Au7In2Ga2 (C2/m)
functional: ML-r²SCAN
states at the Fermi level: 0.281 per eV per atom

β-KBiP2Se6
functional: ML-r²SCAN
elastic constant (C11): 38 GPa

CdAlAsSe (R3m), aluminum-site nitrogen (N_Al), optimal growth conditions for forming the defect
functional: ML-r2SCAN+rVV10 with HSE06 band edges
remark: further charges may be stable
formation energy with Fermi level at valence band top (charge -1): 6.19 eV

Ba5Sr3Sn3C4 (Cc)
functional: ML-r²SCAN
vibrational free energy (298 K): -36 meV/atom

SrLaNbVO6 (P1)
functional: ML-r2SCAN+U
log moment slope with log volume: 0.29

Ag2ZnSnTe2S2 (C2)
functional: ML-r²SCAN
r2SCAN gap without the coupling: 0.45 eV

ZnBe4Se5 (I-4)
functional: ML-r2SCAN+rVV10 shifted to the HSE06 gap
refractive index at 589 nm (across c): 2.46

Al5Pb3Si (P6_3/mcm)
functional: ML-r²SCAN
elastic constant (C13): 44 GPa

BeCo2Cu9 (R-3)
functional: ML-r²SCAN
interband ε2 (2 eV): 17.6

lanthanum sesquioxide (La2O3) (Ia-3)
functional: ML-HSE
birefringence: 0.000

Ca3Ir2Zn2As4 (P-3m1)
functional: ML-r²SCAN
spin polarisation of current: 0 %

NaMn3CrS5 (Ama2)
functional: ML-HSE
magnetisation: 0.001 T

C2/m As2Te3(201) on F-43m CuI(110)
functional: ML-r2SCAN+rVV10 with HSE06 band edges
conduction offset (film less substrate): -1.88 eV

InAgSi (F-43m)
functional: ML-r²SCAN
interband ε2 (1 eV): 19.8

C3H8NiN2O6 (P2_12_12_1)
functional: ML-r2SCAN+rVV10 shifted to the HSE06 gap
direct absorption at 589 nm: 0.0 per μm

MgInO2 (Cmcm)
functional: ML-r²SCAN
Debye temperature of the mean phonon frequency: 616 K